Estimated by a model fitted to DFT

Pnma CoB(110) on Pm-3m NiAl(110) | estimated r2SCAN+rVV10 | work of separation per unit area 4.21 J/m2
Pt (110) (Fm-3m)/BaSiF6 (10-10) (R-3m) stack | estimated r2SCAN+rVV10 (remark: this method failed a lab check: work of separation) | work of separation per unit area 0.35 J/m2
WB (001) (I4_1/amd)/TaAs (103) (I4_1md) stack | estimated r2SCAN+rVV10 | work of separation per unit area 2.26 J/m2
P63/mmc Hf(10-11) on Pnma LaFeO3(110) | estimated r2SCAN+rVV10 (remark: this method failed a lab check: work of separation) | work of separation per unit area 3.37 J/m2
Fm-3m ErAs(100) on Pnma LaInO3(100) | estimated r2SCAN+rVV10 (remark: this method failed a lab check: work of separation) | work of separation per unit area 1.19 J/m2
InVO4 (011) (Cmcm)/BiOBr (001) (P4/nmm) stack | estimated r2SCAN+rVV10 | work of separation per unit area 0.31 J/m2
P213 CoSi(100) on Pm-3m Ca3SnO(100) | estimated r2SCAN+rVV10 (remark: this method failed a lab check: work of separation) | work of separation per unit area 1.34 J/m2
YScO3 (100) (Pnma)/SrMoO4 (001) (I4_1/a) stack | estimated r2SCAN+rVV10 | work of separation per unit area 1.2 J/m2
YSi2 (001) (I4_1/amd)/BaHCl (101) (P4/nmm) stack | estimated r2SCAN+rVV10 (remark: this method failed a lab check: work of separation) | work of separation per unit area 0.47 J/m2
BaS (100) (Fm-3m)/Ca3BiN (100) (Pm-3m) stack | estimated r2SCAN+rVV10 | work of separation per unit area 0.7 J/m2
Al (111) (Fm-3m)/ZrTe (10-11) (P-6m2) stack | estimated r2SCAN+rVV10 | work of separation per unit area 2.11 J/m2
LiPb (10-11) (R-3m)/KLaO2 (10-14) (R-3m) stack | estimated r2SCAN+rVV10 (remark: this method failed a lab check: work of separation) | work of separation per unit area 0.65 J/m2
Nb3S4 (10-10) (P6_3/m)/MgV2O6 (001) (C2/m) stack | estimated r2SCAN+rVV10 (remark: this method failed a lab check: work of separation) | work of separation per unit area 1.72 J/m2
CuAu (101) (P4/mmm)/HfN (100) (Fm-3m) stack | estimated r2SCAN+rVV10 | work of separation per unit area 2.45 J/m2
HoTl (100) (Pm-3m)/Pb2ZrTiO6 (110) (I4mm) [perovskite (100)] stack | estimated r2SCAN+rVV10 (remark: this method failed a lab check: work of separation) | work of separation per unit area 3.11 J/m2
FeAs2 (101) (Pnnm)/ZnAl2Te4 (100) (I-4) stack | estimated r2SCAN+rVV10 | work of separation per unit area 0.61 J/m2
Pnma TiB(101) on Pm-3m LaMg(110) | estimated r2SCAN+rVV10 | work of separation per unit area 2.84 J/m2
Pnma Ir2Si(100) on I41/a SrWO4(001) | estimated r2SCAN+rVV10 (remark: this method failed a lab check: work of separation) | work of separation per unit area 0.97 J/m2
Sc (0001) on top of ruthenium diboride-structured OsB2 (210) | estimated r2SCAN+rVV10 (remark: this method has passed no lab check, and failed one on pairs that react) | interface separation energy 4.31 J/m2
Ni (001) on top of CrB-structured NbB (010) | estimated r2SCAN+rVV10 (remark: this method has passed no lab check, and failed one on pairs that react) | interface separation energy 4.74 J/m2
Pt6Si5 (001) (P2_1/m)/LiI (111) (Fm-3m) stack | estimated r2SCAN+rVV10 (remark: this method failed a lab check: work of separation) | work of separation per unit area 0.63 J/m2
YIr2 (110) (Fd-3m)/Sb (0001) (R-3m) stack | estimated r2SCAN+rVV10 | work of separation per unit area 2.5 J/m2
WC (10-11) (P-6m2)/La2BiO2 (101) (I4/mmm) stack | estimated r2SCAN+rVV10 | work of separation per unit area 1.88 J/m2
Ni (111) (Fm-3m)/V (111) (Im-3m) stack | estimated r2SCAN+rVV10 | work of separation per unit area 4.94 J/m2